Hf4Ta8As9Ir3 (C2/m) by ML-r²SCAN, quasi-harmonic to first order => r²SCAN orientation-averaged coefficient of linear thermal expansion at 300 K 7.6 ×10⁻⁶ K⁻¹
Na$_4$NbO$_{12}$Sb$_2$Ta (P-1) by ML-r2SCAN => enthalpy of formation -2.27 eV per atom